{"compound": "rhombohedral LaZr4N5", "space_group": "R-3m, rhombohedral", "method": "ML-r2SCAN, quasi-harmonic to first order", "r2SCAN-calculated average linear thermal expansivity at T = 300 K [10⁻⁶/K]": 7.4}
{"compound": "film of Mo3Si on AlGaN2(10-10)", "method": "ML-r2SCAN with HSE06 band edges", "remark": "this method failed a lab check", "n-type SBH [eV]": 1.75}
{"compound": "cubic BaCaZnTeO6", "space_group": "F-43m, cubic", "system": "evaluated at temperature T = 300 K", "method": "ML-r²SCAN", "k_L (no isotope scattering) [W/(m·K)]": 2.01}
{"compound": "monoclinic C12H12CaN2O8", "space_group": "P2_1/c, monoclinic", "system": "sulfur at the nitrogen position", "method": "ML-r2SCAN with HSE06 band edges", "remark": "further charges may be stable", "(0/1−) level relative to the valence band maximum [eV]": 2.72}
{"compound": "monoclinic Zn8Ga2Pt", "space_group": "C2/m, monoclinic", "method": "ML-r²SCAN", "Drude plasma energy ħΩ_p [eV]": 6.53}
{"compound": "orthorhombic AgZrTiS4", "space_group": "Imma, orthorhombic", "method": "ML-HSE06", "predicted band gap [eV]": 0.57}
{"compound": "film of CuAl on β-Ga2O3(100)", "method": "ML-r2SCAN with HSE06 band edges", "remark": "this method failed a lab check", "n-type SBH [eV]": -0.01}
{"compound": "hexagonal Zn3(BiO3)F3", "space_group": "P6_3/m, hexagonal", "method": "ML-r²SCAN", "predicted band gap [eV]": 3.63}